Task: estimate the ML-DFT-r2SCAN result for Lu3Al on amorphous ZrO2 (remark: a learned potential made the glass; this method failed a lab check).
Answer: effective gate work function φ$_m$,eff 3.60 eV

Task: estimate the ML-DFT-r2SCAN result for VZn in contact with Al$_2$O$_3$ (remark: a learned potential made the glass; this method failed a lab check).
Answer: effective gate work function φ$_m$,eff 3.88 eV

Q: What does ML-DFT-r2SCAN give for largely disordered Sr$_3$Nb in contact with ZrO$_2$ (remark: a learned potential made the glass; this method failed a lab check)?
A: The effective gate work function φ$_m$,eff is 3.49 eV.

Q: What does ML-DFT-r2SCAN give for Sb$_3$Ti in contact with ZrO$_2$ (remark: a learned potential made the glass; this method failed a lab check)?
A: The effective gate work function φ$_m$,eff is 4.30 eV.

Q: What does ML-DFT-r2SCAN give for AlCa in contact with HfO$_2$ (remark: a learned potential made the glass; this method failed a lab check)?
A: The effective gate work function φ$_m$,eff is 3.23 eV.

Q: What does ML-DFT-r2SCAN give for crystalline MoTa in contact with HfO$_2$ (remark: a learned potential made the glass; this method failed a lab check)?
A: The effective gate work function φ$_m$,eff is 3.89 eV.

Q: What does ML-DFT-r2SCAN give for crystalline HfW in contact with HfO$_2$, with 2 interfacial O atoms per nm² (remark: a learned potential made the glass; this method failed a lab check)?
A: The effective gate work function φ$_m$,eff is 3.72 eV.

Q: What does ML-DFT-r2SCAN give for Pb$_3$Ru in contact with SiO$_2$ (remark: a learned potential made the glass; this method failed a lab check)?
A: The effective gate work function φ$_m$,eff is 3.91 eV.

Task: estimate the ML-DFT-r2SCAN result for Rh$_3$Cu in contact with ZrO$_2$ (remark: a learned potential made the glass; this method failed a lab check).
Answer: effective gate work function φ$_m$,eff 4.64 eV

Q: What does ML-DFT-r2SCAN give for crystalline MoIn in contact with ZrO$_2$ (remark: a learned potential made the glass; this method failed a lab check)?
A: The effective gate work function φ$_m$,eff is 3.98 eV.

Task: estimate the ML-DFT-r2SCAN result for PbSi3 on amorphous Al2O3 (remark: a learned potential made the glass; this method failed a lab check).
Answer: effective gate work function φ$_m$,eff 4.26 eV

Q: What does ML-DFT-r2SCAN give for largely disordered CuY in contact with HfSiO$_4$, with 4.5 interfacial O atoms per nm² (remark: a learned potential made the glass; this method failed a lab check)?
A: The effective gate work function φ$_m$,eff is 3.75 eV.

Task: estimate the ML-DFT-r2SCAN result for SbZr in contact with ZrO$_2$ (remark: a learned potential made the glass; this method failed a lab check).
Answer: effective gate work function φ$_m$,eff 3.81 eV

Q: What does ML-DFT-r2SCAN give for Pt3Co on amorphous SiO2 (remark: a learned potential made the glass; this method failed a lab check)?
A: The effective gate work function φ$_m$,eff is 5.04 eV.

Q: What does ML-DFT-r2SCAN give for crystalline Ta$_3$NbC$_4$ in contact with HfO$_2$, with 4.5 interfacial O atoms per nm² (remark: a learned potential made the glass; this method failed a lab check)?
A: The effective gate work function φ$_m$,eff is 4.03 eV.

Q: What does ML-DFT-r2SCAN give for largely disordered AlCa on amorphous HfSiO4 (remark: a learned potential made the glass; this method failed a lab check)?
A: The effective gate work function φ$_m$,eff is 3.59 eV.

Q: What does ML-DFT-r2SCAN give for Be$_3$W in contact with ZrO$_2$, with 4.5 interfacial O atoms per nm² (remark: a learned potential made the glass; this method failed a lab check)?
A: The effective gate work function φ$_m$,eff is 3.81 eV.

Q: What does ML-DFT-r2SCAN give for InAg on amorphous ZrO2 (remark: a learned potential made the glass; this method failed a lab check)?
A: The effective gate work function φ$_m$,eff is 3.99 eV.

Q: What does ML-DFT-r2SCAN give for RePt in contact with ZrO$_2$ (remark: a learned potential made the glass; this method failed a lab check)?
A: The effective gate work function φ$_m$,eff is 4.65 eV.

Q: What does ML-DFT-r2SCAN give for Fe3Ti on amorphous HfO2 (remark: a learned potential made the glass; this method failed a lab check)?
A: The effective gate work function φ$_m$,eff is 3.87 eV.

Task: estimate the ML-DFT-r2SCAN result for Mo3Zn on amorphous ZrO2 with 4.5 O/nm² between them (remark: a learned potential made the glass; this method failed a lab check).
Answer: effective gate work function φ$_m$,eff 4.37 eV

Q: What does ML-DFT-r2SCAN give for largely disordered Os$_3$Ca in contact with Al$_2$O$_3$ (remark: a learned potential made the glass; this method failed a lab check)?
A: The effective gate work function φ$_m$,eff is 3.59 eV.

Q: What does ML-DFT-r2SCAN give for Nb$_3$Al in contact with HfO$_2$ (remark: a learned potential made the glass; this method failed a lab check)?
A: The effective gate work function φ$_m$,eff is 3.70 eV.

Task: estimate the ML-DFT-r2SCAN result for Rh$_3$Ti in contact with Al$_2$O$_3$ (remark: a learned potential made the glass; this method failed a lab check).
Answer: effective gate work function φ$_m$,eff 4.58 eV

Task: estimate the ML-DFT-r2SCAN result for Hf$_3$Lu in contact with Al$_2$O$_3$ (remark: a learned potential made the glass; this method failed a lab check).
Answer: effective gate work function φ$_m$,eff 3.53 eV

Task: estimate the ML-DFT-r2SCAN result for crystalline Hf$_3$ZrN$_4$ in contact with ZrO$_2$ (remark: a learned potential made the glass; this method failed a lab check).
Answer: effective gate work function φ$_m$,eff 3.46 eV

Task: estimate the ML-DFT-r2SCAN result for Zr3Sn on amorphous SiO2 (remark: a learned potential made the glass; this method failed a lab check).
Answer: effective gate work function φ$_m$,eff 3.95 eV

Task: estimate the ML-DFT-r2SCAN result for crystalline NbTiC2 on amorphous HfO2 with 7 O/nm² between them (remark: a learned potential made the glass; this method failed a lab check).
Answer: effective gate work function φ$_m$,eff 3.90 eV

Q: What does ML-DFT-r2SCAN give for crystalline Ag$_3$Cu in contact with ZrO$_2$, with 2 interfacial O atoms per nm² (remark: a learned potential made the glass; this method failed a lab check)?
A: The effective gate work function φ$_m$,eff is 5.10 eV.

Task: estimate the ML-DFT-r2SCAN result for GaZr on amorphous Al2O3 with 7 O/nm² between them (remark: a learned potential made the glass; this method failed a lab check).
Answer: effective gate work function φ$_m$,eff 4.09 eV

Q: What does ML-DFT-r2SCAN give for crystalline IrMo on amorphous ZrO2 (remark: a learned potential made the glass; this method failed a lab check)?
A: The effective gate work function φ$_m$,eff is 4.37 eV.

Task: estimate the ML-DFT-r2SCAN result for Au$_3$Ti in contact with SiO$_2$ (remark: a learned potential made the glass; this method failed a lab check).
Answer: effective gate work function φ$_m$,eff 4.33 eV